Approximate values from a learned model for possibly hypothetical materials (not simulated directly)

Y3IrO7 (Cmcm) was studied in ML-r²SCAN, where its cell volume per atom equals 12.8 Å³/atom.
Tb5Ce2Rh (C2/m) was studied in ML-r²SCAN, where its cell volume per atom equals 30.0 Å³/atom.
Within ML-r²SCAN, Pd4AsS7 (P1, #1) is found to have a cell volume per atom of 18.6 Å³/atom.
Within ML-r²SCAN, vanadium ruthenium silicide (VRuSi2) (P21/m, #11) is found to have a cell volume per atom of 13.4 Å³/atom.
Within ML-r²SCAN+U, rhodium fluoride (Rh2F5) (C2/c, #15) is found to have a cell volume per atom of 12.4 Å³/atom.
Within ML-r²SCAN, beryllium rhenium niobium nitride (Be4ReNb3N8) (R-3m, #166) is found to have a cell volume per atom of 8.84 Å³/atom.
PbScMnS4 (P-1) was studied in ML-r²SCAN, where its cell volume per atom equals 22.1 Å³/atom.
Within ML-r²SCAN, intermetallic LaRhGa (C2/m, #12) is found to have a cell volume per atom of 21.7 Å³/atom.
Sn2SrRuS4 (Cc) was studied in ML-r²SCAN, where its cell volume per atom equals 24.1 Å³/atom.
yttrium magnesium silver oxide (Y2Mg3Ag2O6) (C2, #5) was studied in ML-r²SCAN, where its cell volume per atom equals 13.0 Å³/atom.
intermetallic Li2HgBi (P4/mmm, #123) was studied in ML-r²SCAN+rVV10, where its cell volume per atom equals 20.8 Å³/atom.
calcium gold silicide (Ca3Au4Si4) (Immm, #71) was studied in ML-r²SCAN, where its cell volume per atom equals 20.4 Å³/atom.